formula, functional, remark, mean coordination of the cations
a-Ga15.1Hf11.4Y5.9Ge4.4O63.2, ML-r2SCAN+rVV10, a learned potential made the glass, 5.43
a-Sr23.4La18.1Si2.6O55.8, ML-r2SCAN+rVV10, a learned potential made the glass, 5.71
a-Hf30.6Al4.7Si3.9O30.4N30.4, ML-r2SCAN+rVV10, a learned potential made the glass, 5.54
amorphous Sn58Si22In20 oxide, ML-r2SCAN+rVV10, a learned potential made the glass, 5.40
a-Al22.8Si9.9La5.3O62, ML-r2SCAN+rVV10, a learned potential made the glass, 4.72
amorphous Si66Mg13Ti12Al9 oxide, ML-r2SCAN+rVV10, a learned potential made the glass, 4.20
a-Hf21.1La11.8Y2.9O64.2, ML-r2SCAN+rVV10, a learned potential made the glass, 6.52
amorphous Mo50Li30P20 oxide, ML-r2SCAN+rVV10, a learned potential made the glass, 4.75